Crystal  Symmetry  Theory  Averaged LO-phonon energy ELO [meV]
BeHgS2  #122  ML-DFT (r2SCAN)  28
Zr2Mg3Lu2O10  #82  ML-DFT (r2SCAN)  68
YNdSe3  #62  ML-r²SCAN+rVV10 and r²SCAN  25
InK3Cl6  #163  ML-r²SCAN+rVV10 and r²SCAN  25
AlSbTe3  #160  ML-r²SCAN+rVV10 and r²SCAN  19
CsHSeO4  P21/c  ML-DFT (r2SCAN)  29
RbYSO3Cl2  #2  ML-DFT (r2SCAN)  30
Ta2CaBaSO10  #12  ML-DFT (r2SCAN)  59
Ca9O2F14  #147  ML-DFT (r2SCAN)  55
ScSeS  #2  ML-DFT (r2SCAN)  36
MgCu2SiSe3S  #156  ML-r²SCAN+rVV10 and r²SCAN  38
In(NH3)(NH2)F2  P21/c  ML-r²SCAN+rVV10 and r²SCAN  46
AlNaF4  #19  ML-r²SCAN+rVV10 and r²SCAN  58
ZnErSbO  #129  ML-DFT (r2SCAN)  29
Mg7Ba6F26  #71  ML-DFT (r2SCAN)  39
IrSr3NaO6  #194  ML-DFT (r2SCAN)  50
NbRb3S4  #215  ML-DFT (r2SCAN)  19
TaBaRbSe4  #11  ML-r²SCAN+rVV10 and r²SCAN  13
ZnSCN  #5  ML-DFT (r2SCAN)  29
AgZnNaP3  #9  ML-DFT (r2SCAN)  22
Au2BaF8  #97  ML-DFT (r2SCAN)  26
BiCs3Se4  #19  ML-r²SCAN+rVV10 and r²SCAN  12
LiAlGeS4  I-4  ML-DFT (r2SCAN)  46
Ti3TlBiF18  P21/c  ML-DFT (r2SCAN)  48